Output of a DFT surrogate (not calculations):

ML-r²SCAN+rVV10 predicts that amorphous B0.741C0.185N0.074:H (19 at.% H, 1.770 g/cc) (remark: a learned potential made the glass) has a ΔEf of 0.07 eV per atom. ML-r²SCAN+rVV10 gives amorphous Mg52Ta48 oxide (remark: a learned potential made the glass) a ΔEf of -3.04 eV per atom.